Estimates for ideal, clean interfaces

surrogate r2SCAN+rVV10 gives P42/mnm MgF2 (100) covered by P-6m2 MoP (10-10) (remark: this method failed a lab check: work of separation) a W_sep of 0.3 J m-2. surrogate r2SCAN+rVV10 gives P63/mmc Pt2B (10-10) covered by Pm-3m Cu3Au (111) a W_sep of 2.9 J m-2.